## AlSeBr (Pbca)
ML-HSE06+D3 results
density ρ: 3.77 g/cm³

## La3Pd2AgIn3 (P-62m)
ML-r2SCAN results
resistivity–mean free path product along the best axis: 13.2 ×10⁻¹⁶ Ω m²